1. CsDy₃K₂Te₉Zn₃ (Cmcm), at T = 300 K: ML-r2SCAN+rVV10 lattice thermal conductivity κ_pure of isotopically pure material 0.7 W/(m·K)
2. (010)-oriented C₃HfTi₂ surface (C2/m): ML-DFT-r2SCAN vacuum work function 4.0 eV
3. Er₅Si₃ in contact with ZnO(0001̄): ML-r2SCAN with HSE06 band edges (remark: this method failed a lab check; 4f levels left out) Schottky barrier Φn -0.1 eV
4. C9H16N3O2P (P21): ML-r2SCAN, quasi-harmonic to first order r²SCAN orientation-averaged coefficient of linear thermal expansion at 300 K 25 ppm/K
5. CdInSbSe (R3m), at T = 300 K: ML-r2SCAN+rVV10 lattice thermal conductivity κ_pure of isotopically pure material 6 W/(m·K)
6. stack of two TiTeSe monolayers: ML-r2SCAN+rVV10 (remark: this method failed a lab check) separation energy per unit area 0.33 J/m²
7. Lu10Cd5Se8S12 (P212121), (100) surface: ML-DFT-r2SCAN IP 5.7 eV
8. (213)-oriented OSb₂Sr₄ surface (I4/mmm), from the bulk band edges: ML-r2SCAN+rVV10 IP 2.7 eV
9. CrGe₂Hf₂Mg₄O₁₄ (I4/mmm): ML-DFT-HSE06 electronic dielectric constant 3.9
10. stack of two GeSe₂ monolayers: ML-r2SCAN+rVV10 (remark: this method failed a lab check) separation energy per unit area 0.26 J/m²
11. MAX-phase Ti₂GaN(0001)/orthorhombic Mg₂SiO₄(100) interface: ML-r2SCAN+rVV10 (remark: this method failed a lab check) work of separation per unit area 1.3 J/m²
12. a-Y–Al–O (30 at.% Y, 10 at.% Al and 60 at.% O): ML-DFT-r2SCAN (remark: a learned potential made the glass) DC dielectric constant 16
13. ScAgS3 (Pnma): ML-DFT-r2SCAN K0 57 GPa
14. a-SiC₀.₇₂₄ (ρ = 2.449 g/cm³): ML-r2SCAN+rVV10 (remark: a learned potential made the glass) elastic modulus 185 GPa
15. Ga(010) on KBr(110) (rock salt structure): ML-r2SCAN+rVV10 (remark: this method failed a lab check) interface separation energy 0.3 J/m²
16. CaCo₁₂Dy₃Ge₁₂W₈ (P2₁/c): ML-r2SCAN+rVV10 formation energy from the elements -0.3 eV/atom